1. Au3Bi2GeRhTi6 (space group P-62m): ML-DFT (r2SCAN) reflectivity (633 nm) 52.4 %
2. scandium lead carbide (Sc10Pb4C3) (space group I4/mmm): ML-DFT (r2SCAN) reflectivity (633 nm) 47.1 %
3. Ag2Ge3Pd4Zr6 (space group I-4m2): ML-DFT (r2SCAN) reflectivity (633 nm) 50.4 %
4. Ge2HfPt (space group P4/mmm): ML-DFT (r2SCAN) reflectivity (633 nm) 59.7 %
5. SmPt2P2 (space group I4/mmm): ML-DFT (r2SCAN) reflectivity (633 nm) 48.3 %
6. scandium platinum telluride (Sc6PtTe2) (space group P-62m): ML-DFT (r2SCAN) reflectivity (633 nm) 53.4 %
7. beta-SV3: ML-DFT (r2SCAN) reflectivity (633 nm) 61.0 %
8. intermetallic CoNi2 (space group Pm): ML-DFT (r2SCAN) reflectivity (633 nm) 68.2 %
9. Rh12Cu3Ag (space group P4/mmm): ML-DFT (r2SCAN) reflectivity (633 nm) 78.6 %
10. palladium iridium antimonide (PdIrSb) (space group P4/nmm): ML-DFT (r2SCAN) reflectivity (633 nm) 57.1 %
11. yttrium cobalt germanide (YCo4Ge2) (space group P4_2/mnm): ML-DFT (r2SCAN) reflectivity (633 nm) 58.4 %
12. MnFe3Ge8 (space group P4/mmm): ML-DFT (r2SCAN) reflectivity (633 nm) 53.6 %
13. C20Ir8Rh4ScW7 (space group Imm2): ML-DFT (r2SCAN) reflectivity (633 nm) 48.8 %
14. intermetallic Dy4Sc3TaAu16 (space group P4/mmm): ML-DFT (r2SCAN) reflectivity (633 nm) 53.5 %
15. zinc ruthenium arsenide (ZnRu6As4) (space group P-6m2): ML-DFT (r2SCAN) reflectivity (633 nm) 53.1 %
16. intermetallic Mg24In7Ag8Ir2 (space group P4/mmm): ML-DFT (r2SCAN) reflectivity (633 nm) 75.7 %
17. intermetallic MnNi6In (space group P4/mmm): ML-DFT (r2SCAN) reflectivity (633 nm) 64.0 %
18. Y2Fe2C2H (space group Pmmm): ML-DFT (r2SCAN) reflectivity (633 nm) 46.1 %
19. CaHf2Se4 (space group Cmcm): ML-DFT (r2SCAN) reflectivity (633 nm) 22.1 %
20. Mn3Nb3Rh2Ti3W (space group F-43m): ML-DFT (r2SCAN) reflectivity (633 nm) 63.0 %
21. intermetallic Zr3AlNi7Au (space group Imm2): ML-DFT (r2SCAN) reflectivity (633 nm) 58.9 %
22. lanthanum magnesium antimonide (La6Mg2Sb) (space group Immm): ML-DFT (r2SCAN) reflectivity (633 nm) 62.5 %
23. Zn2GaSn4Pt23 (space group Cmmm): ML-DFT (r2SCAN) reflectivity (633 nm) 62.6 %
24. intermetallic Y3Ag2Ga3 (space group Cmcm): ML-DFT (r2SCAN) reflectivity (633 nm) 54.6 %
25. AsCuS (space group P2_1/c): ML-DFT (r2SCAN) reflectivity (633 nm) 35.3 %
26. Y2Ru5SnB2 (space group P4/mbm): ML-DFT (r2SCAN) reflectivity (633 nm) 41.7 %
27. lanthanum rhodium antimonide (La2Rh12Sb7) (space group P-6m2): ML-DFT (r2SCAN) reflectivity (633 nm) 52.5 %
28. lanthanum manganese ruthenium carbide (LaMnRuC2) (space group I-4m2): ML-DFT (r2SCAN) reflectivity (633 nm) 50.5 %
29. At2Ba4SeSi (space group P2/m): ML-r2SCAN+rVV10 reflectivity (633 nm) 20.3 %
30. AlMoC2 (space group P4/mmm): ML-DFT (r2SCAN) reflectivity (633 nm) 44.2 %
31. intermetallic Pd3Pt3Ga2 (space group Pmmm): ML-DFT (r2SCAN) reflectivity (633 nm) 63.3 %
32. intermetallic Ba2YCs2 (space group P4/mbm): ML-DFT (r2SCAN) reflectivity (633 nm) 51.8 %